Estimates, from a fitted model

For each compound: ML-estimated formation enthalpy [eV/atom]; ML-estimated highest Γ-point phonon frequency [THz]; ML-estimated volume per atom [Å³]
GdRbCs2Cl6 -2.46 7.78 36.3
HgNb2Cs2I14 -0.74 6.38 41.9
Zr0.9Ti0.1Br3.1 (P6_3/mcm) -1.60 8.61 31.4
V2Se -0.57 9.50 15.15
Cs3SbO8 -1.21 25.2 19.31
HgRb4Br6 -1.64 4.88 36.8
Cs2KErCl6 -2.51 8.46 33.8
GaBaF6 -3.25 17.2 13.59
TlAg2O2 -0.43 14.8 16.40
Ga4SiO4 -1.91 25.3 14.98
TlHF2 -1.70 44.6 15.92
As5Au 0.02 8.04 22.2
NiBr2(H2O)6 -0.99 105 10.46
Sc3RbBrCl9 -2.37 11.0 27.9
GdCo0.96Fe0.04O2.968 (Pnma) -2.60 19.9 10.60
Zn2MnO4 -1.85 19.7 10.51